amorphous Si0.65Li0.25Y0.1Ox / ML-r2SCAN+rVV10 (remark: a learned potential made the glass) / density: 2.7 g/cm3
K3TlAc2O6 in C2/m / ML-r2SCAN / shear modulus: 30 GPa
KTbS2(10-14) with a tetragonal BaTiO3(100) overlayer / ML-r2SCAN+rVV10 (remark: this method failed a lab check) / ideal work of separation (W_sep): 1.5 J/m²
Zn2SnO4(001) [spinel (100)] with a NiAl(110) overlayer / ML-r2SCAN+rVV10 (remark: this method failed a lab check) / ideal work of separation (W_sep): 1.9 J/m²
Ba2BiVO6 in R-3, neutral O vacancy, O-rich / ML-r2SCAN / E_f: 3.2 eV
Ti(0001)/Si2N2O(110) / ML-r2SCAN+rVV10 with HSE06 band edges / barrier height Φ_Bn: 3.3 eV
Na2SeS4 in P63mc / ML-HSE06 / predicted E_g: 2.2 eV
BaNd2PtO5 in P4/mbm / ML-r2SCAN / shear modulus: 60 GPa
amorphous Ge–Te–S (23 at.% Ge, 39 at.% Te and 38 at.% S) / ML-r2SCAN with HSE06's shift (remark: a learned potential made the glass; this method failed a lab check) / predicted optical band gap E_g from the Tauc plot: 0.9 eV
Ca8La15AuO32 in Cm / ML-HSE06 / predicted E_g: 2.8 eV
(0 0 1) LiH42C24S3 surface in P43, from the bulk band edges / ML-HSE06 / IP: 4.0 eV
Y2AlCrO6 in P21/c, (100) surface, from the bulk band edges / ML-HSE06 / IP: 6.4 eV
ZnGeP2 in I-42d, P-on-Zn antisite / ML-DD-RSH-CAM (remark: further charges may be stable) / donor level (+/0) above E_v: 1.2 eV
amorphous La–Ge–As (59 at.% La, 23 at.% Ge and 18 at.% As) / ML-r2SCAN+rVV10 (remark: a learned potential made the glass) / Young's modulus: 46 GPa
SrGaAlSe4 in P4/nbm / ML-r2SCAN / ΔH_f: -1.4 eV per atom
Rb2PdF6 in Pban / ML-r2SCAN / hole eff. mass: 12 m_0
amorphous Ge–As–Sb–Te (36 at.% Ge, 5 at.% As, 16 at.% Sb and 43 at.% Te) / an ML model of a learned potential / density: 5.6 g/cm3
Y4GaPSe2 in P2/m, neutral P vacancy defect, P-rich / ML-r2SCAN / E_f: 4.4 eV
amorphous Fe–Hf–B (62 at.% Fe, 27 at.% Hf and 11 at.% B) / ML-r2SCAN (remark: a learned potential made the glass) / density: 10.3 g/cm3
amorphous La–Sb–Se (30 at.% La, 18 at.% Sb and 52 at.% Se) / ML-r2SCAN (remark: a learned potential made the glass) / low-frequency dielectric constant: 27
(1 1 1) AsPtO surface in Pm-3 / ML-r2SCAN / surface energy γ: 0.3 J/m²
CdFe4HgI4Br12 in P-1 / ML-HSE06 / predicted E_g: 2.3 eV
Y4Ir3Ga in Pmm2, (101) surface / ML-RPBE / OH adsorption energy (RPBE): -1.7 eV
LaSF(001) with a PbO(100) overlayer / ML-r2SCAN+rVV10 (remark: this method failed a lab check) / ideal work of separation (W_sep): 0.3 J/m²